Approximate values from a learned model for known or invented materials (not first-principles results).

Calculations on a film of hexagonal CrSi2(10-10) on orthorhombic BaGeO3(001) with ML-r2SCAN+rVV10 with HSE06 band edges yield a valence-band edge of CrSi2 above that of BaGeO3 of 4.63 eV.
With ML-r2SCAN+rVV10 with HSE06 band edges, we obtain for Cmc21 BaMgF4(010) on C2/c ZrMo2O8(001) a valence-band edge of BaMgF4 above that of ZrMo2O8 of -1.68 eV.
With ML-r2SCAN+rVV10 with HSE06 band edges, we obtain for Pnma SrZrO3(010) on P-62m NaO(10-10) a valence-band edge of SrZrO3 above that of NaO of -0.83 eV.
Calculations on a film of TiO2(112) [I41/amd] on cubic TbN(100) with ML-r2SCAN+rVV10 with HSE06 band edges (remark: 4f levels left out) yield a valence-band edge of TiO2 above that of TbN of -3.27 eV.
With ML-r2SCAN+rVV10 with HSE06 band edges, we obtain for P4/nmm LiOH(001) on Pnma MoO3(100) a valence-band edge of LiOH above that of MoO3 of 2.12 eV.
Calculations on a film of cubic Mg2Si(111) on rhombohedral Sb2Se3(0001) with ML-r2SCAN+rVV10 with HSE06 band edges yield a valence-band edge of Mg2Si above that of Sb2Se3 of 0.51 eV.
Calculations on a film of orthorhombic Sb2S3(100) on SiO2(100) [P41212] with ML-r2SCAN+rVV10 with HSE06 band edges yield a valence-band edge of Sb2S3 above that of SiO2 of 3.10 eV.
With ML-r2SCAN+rVV10 with HSE06 band edges, we obtain for Pnma LaAsTe(101) on Cmcm InVO4(011) a valence-band edge of LaAsTe above that of InVO4 of 3.66 eV.
Calculations on a film of orthorhombic Cu2MgSiSe4(010) on 6H SiC(10-10), lattice match 3 with ML-r2SCAN+rVV10 with HSE06 band edges yield a valence-band edge of Cu2MgSiSe4 above that of SiC of 0.64 eV.
With ML-r2SCAN+rVV10 with HSE06 band edges, we obtain for a film of orthorhombic FeP2(010) on trigonal MgBe2N2(10-11) a valence-band edge of FeP2 above that of MgBe2N2 of -0.39 eV.
Calculations on a film of orthorhombic Ge2ON2(100) on orthorhombic Ca2SnO4(010) with ML-r2SCAN+rVV10 with HSE06 band edges yield a valence-band edge of Ge2ON2 above that of Ca2SnO4 of 0.10 eV.
With ML-r2SCAN+rVV10 with HSE06 band edges, we obtain for Cmce P(010) on Pnma GeS(001) a valence-band edge of P above that of GeS of 0.52 eV.